Estimated by a model fitted to DFT

Compound  Space group  Case  Method  Remark  ε(-/3-) − Ev [eV]
orthorhombic HfO2  Pca21, orthorhombic  defect pair of a Li interstitial defect and a C dopant on an O site  ML-estimated HSE06  shallow levels aren't counted  5.84